Surrogate-model predictions (not first-principles results).

β-Ga2O3/β-(AlxGa1−x)2O3 (x = 0.75) heterojunction, coherently strained to (−201)-oriented β-Ga2O3 by an ML model of a dielectric-dependent hybrid + spin-orbit coupling (remark: this method failed a lab check) => CBM of β-Al1.5Ga0.5O3 relative to β-Ga2O3 1.21 eV
TaW2As3 in Cmcm, no. 63 by ML-r²SCAN+D4 => incompressibility 180 GPa
AlxGa1−xSb (x = 0.25)/In0.4375Al0.5Ga0.0625As0.25Sb0.75 heterojunction, coherently strained to (001)-oriented GaSb by ML-HSE06 + spin-orbit coupling (remark: this method failed a lab check) => VBM of Al0.25Ga0.75Sb relative to In0.4375Al0.5Ga0.0625As0.25Sb0.75 0.17 eV
Sc2GeSe4 in Fd-3m, no. 227, Mg on the Sc site, at the allowed chemical potentials that minimize its formation energy by ML-r²SCAN+rVV10 with HSE06 band edges (remark: further charges may be stable) => formation energy (E_F = E_g/2) -0.32 eV
BAgTi2O6 in R32, (01-15) surface by ML-r²SCAN => ionization potential 6.41 eV
Ni2Ge3O8 in P-1 by ML-r²SCAN+U (remark: without LO-TO splitting) => top zone-centre optical mode 789 cm^-1
β-(AlxIn1−x)2O3 (x = 0.75)/β-(InxGa1−x)2O3 (x = 0.125) heterojunction, coherently strained to (010)-oriented β-Al1.5Ga0.5O3 by an ML model of a dielectric-dependent hybrid + spin-orbit coupling (remark: this method failed a lab check) => CBM of β-In0.25Ga1.75O3 relative to β-Al1.5In0.5O3 -1.06 eV
RbN3(001) with an YP(100) overlayer by ML-r²SCAN+rVV10 (remark: this method failed a lab check) => work per unit area to separate the interface into two free surfaces 0.55 J m-2
LiNaZnSnSe4 in I-4, no. 82, In on the Na site by ML-HSE (remark: further charges may be stable) => charge-state transition level (1+/0) referenced to the VBM 1.63 eV
amorphous CoCrAlB (atomic ratio Co:Cr:Al:B = 48:21:13:18) by ML-r²SCAN (remark: a learned potential made the glass) => formation energy E_f 0.03 eV/atom
KNbO3/SrZrO3 heterojunction, coherently strained to (001)-oriented NdGaO3 by an ML model of a dielectric-dependent hybrid + spin-orbit coupling (remark: this method failed a lab check) => VBM of KNbO3 relative to SrZrO3 0.28 eV
V5Ga6Rh in Immm by ML-r²SCAN => formation energy -0.32 eV/atom
amorphous Al–Zr–Nb–Zn–O (11.2 at.% Al, 9.4 at.% Zr, 8.3 at.% Nb, 7.2 at.% Zn and 63.8 at.% O) by ML-r²SCAN+rVV10 (remark: a learned potential made the glass) => formation energy E_f -3.00 eV/atom
BeIn4Se7 in C2 by ML-r²SCAN, quasi-harmonic to first order => r2SCAN-calculated average linear thermal expansivity at T = 300 K 8.3 ×10⁻⁶ K⁻¹
TlTiVCl6 in C2/c by ML-r²SCAN+U+rVV10 => incompressibility 23.3 GPa
Sc3Si5/6H-SiC(0001) metal-semiconductor junction by ML-r²SCAN with HSE06 band edges (remark: this method failed a lab check) => n-type SBH 0.92 eV
trilithium hexafluoroaluminate (Li3AlF6) in R3, no. 146 by ML-r²SCAN (remark: without LO-TO splitting) => top zone-centre optical mode 619 cm^-1
In0.625Al0.375P/AlAs0.3125P0.6875 on GaAs(110) by ML-HSE06 + spin-orbit coupling (remark: this method failed a lab check) => VBM of In0.625Al0.375P relative to AlAs0.3125P0.6875 0.18 eV
Ti3Sn2V(PO4)6 in R3, no. 146, absolute temperature 300 K by ML-r²SCAN+U => κ_L (isotopically pure) 1.89 W m-1 K-1
RbSmO2(0001) with an AgGaTe2(103) overlayer by ML-r²SCAN+rVV10 (remark: this method failed a lab check) => work per unit area to separate the interface into two free surfaces 0.33 J m-2
HfCrAl2 in Cmcm by ML-r²SCAN => shear modulus 73 GPa
NiVTe2 (10-12) surface in P-3m1, no. 164 by ML-r²SCAN => surface energy σ 0.50 J m-2
SrHfTeO6 in P312, no. 149 by ML-r²SCAN (remark: without LO-TO splitting) => top zone-centre optical mode 688 cm^-1
W in Pm-3n, dilute Al solute by ML-r²SCAN => enthalpy of solution from the pure element 0.01 eV
ordered GaFe4Si1.5Ge1.5 in Amm2, no. 38 by ML-r²SCAN => estimated bandgap energy 0.00 eV
NaSeCN in Pnma, no. 62 by ML-r²SCAN => formation energy -0.34 eV/atom
VCuAl2 in Fm-3m, no. 225 by ML-r²SCAN => incompressibility 127 GPa
Sn(100)/ML PdSe2 by ML-r²SCAN+rVV10 with HSE06 band edges (remark: this method failed a lab check) => n-type SBH 0.69 eV
CsAgSe4 (001) surface in P212121, no. 19 by ML-r²SCAN => ionization potential 4.09 eV
Bi3GdO7 in C2221, no. 20 by ML-r²SCAN => plasma frequency 1.29 eV
Ti2In5/3C-SiC(110) metal-semiconductor junction by ML-r²SCAN with HSE06 band edges (remark: this method failed a lab check) => n-type SBH 0.52 eV
Pt5Se4(001) with an InN(10-10) overlayer by ML-r²SCAN+rVV10 (remark: this method failed a lab check) => work per unit area to separate the interface into two free surfaces 1.36 J m-2